Estimates for ideal, clean interfaces

{"formula": "Fm-3m Ca(100) on I4/mmm OsAl2(110)", "xc": "surrogate r2SCAN+rVV10", "remark": "this method failed a lab check: work of separation", "work of separation W_sep [J/m2]": 2.23}
{"formula": "TiSb2 (110) on a TiAl3 (101) substrate", "xc": "surrogate r2SCAN+rVV10", "work of separation W_sep [J/m2]": 2.37}